Machine-learning estimates, not calculations

[ML-r2SCAN+rVV10] cubic PrCd (111)/tetragonal Ti5Se4 (100) junction: interface separation energy = 1.3 J m-2
[ML-r2SCAN+rVV10] tetragonal CuAlSe2 (101)/rhombohedral RbDyO2 (10-14) junction: interface separation energy = 0.7 J m-2
[ML-r2SCAN+rVV10] tetragonal Ti2N (110)/hexagonal TiB2 (0001) junction: interface separation energy = 6.2 J m-2
[ML-r2SCAN+rVV10] Im-3m Mo(100) on I-42d AgAlSe2(110) (remark: this method failed a lab check: work of separation): interface separation energy = 2.6 J m-2
[ML-r2SCAN+rVV10] orthorhombic WTe2 (001)/cubic Ni (110) junction: interface separation energy = 1.7 J m-2
[ML-r2SCAN+rVV10] cubic MgAg (110)/orthorhombic Hf3AlN (001) junction: interface separation energy = 2.3 J m-2
[ML-r2SCAN+rVV10] cubic CoSi2 (111)/hexagonal ZrB2 (10-11) junction: interface separation energy = 3 J m-2
[ML-r2SCAN+rVV10] TaN (10-11) [P-6m2]/rhombohedral RbTmS2 (0001) junction (remark: this method failed a lab check: work of separation): interface separation energy = 0.4 J m-2
[ML-r2SCAN+rVV10] tetragonal NbGa3 (001)/cubic GeTe (100) junction (remark: this method failed a lab check: work of separation): interface separation energy = 1.4 J m-2
[ML-r2SCAN+rVV10] TiSi2 (010) [Fddd]/cubic Ta (100) junction: interface separation energy = 4.2 J m-2
[ML-r2SCAN+rVV10] hexagonal Er (0001)/hexagonal Re (0001) junction: interface separation energy = 4 J m-2
[ML-r2SCAN+rVV10] monoclinic Ni3Sn4 (001)/hexagonal LiPd (10-10) junction: interface separation energy = 2.8 J m-2
[ML-r2SCAN+rVV10] cubic TiPtGe (100)/cubic NaBr (100) junction: interface separation energy = 0.8 J m-2
[ML-r2SCAN+rVV10] orthorhombic AuSn4 (010)/orthorhombic Nb2B3 (010) junction: interface separation energy = 2.6 J m-2
[ML-r2SCAN+rVV10] hexagonal NdGa2 (0001)/hexagonal Ti3Al (10-10) junction: interface separation energy = 3.3 J m-2
[ML-r2SCAN+rVV10] cubic BaO (100)/cubic CoCr2O4 (100) junction: interface separation energy = 1.2 J m-2